Estimates from a network trained on simulations for known or invented materials (not simulated directly):

crystal & symmetry & theory & remark & result \\
\hline
Cs10Li7NpF21 & P1, no. 1 & ML-DFT-r2SCAN & - & formation energy per atom -3.08 eV per atom \\
Ga36Te35S & P3m1, no. 156 & ML-HSE06+D3 & - & formation energy per atom -0.39 eV per atom \\
CuAl2/GaN(0001) Schottky junction & - & ML-r²SCAN with HSE06 band edges & this method failed a lab check & φBn 0.42 eV \\
YGeAsO6 & P-31c, no. 163 & ML-DFT-HSE06 & - & formation energy per atom -2.19 eV per atom \\